These calculated values have been blurred a little, so none is exact

approximate HSE06 hybrid DFT gives Be on Si's site next to Sc on Si's site in 4H-SiC (P63mc) (remark: Be_Si–Sc_Si can rearrange into a lower defect) a triple acceptor level (2-/3-) below E_c of 1.26 eV. approximate HSE06 hybrid DFT predicts that C on O's site next to Zn on Al's site in α-Al2O3 (R-3c) (remark: C_O–Zn_Al(-3) has rearranged away from the named sites) has a binding energy of the complex (C_O[2-] + Zn_Al[1-] -> (C_O–Zn_Al)[3-], isolated defects minus complex) of -0.09 eV.